Output of a DFT surrogate for materials that may not exist (not simulated directly)

[ML-r2SCAN] hexagonal Ni₇FeSc₃Ge₉ (P-6): direction-averaged coefficient of linear thermal expansion (CLTE) at 300 K = 13 ppm/K